Output of a DFT surrogate for known or invented materials:

Calculations on crystalline Fe3Sc on amorphous ZrO2 with ML-r²SCAN (remark: a learned potential made the glass; this method failed a lab check) yield an effective work function (EWF) of 3.72 eV.

With ML-r²SCAN, we obtain for hexagonal Mn6Si2Y (space group P-62m, #189) a bulk resistivity at room temperature of 85 micro-ohm cm.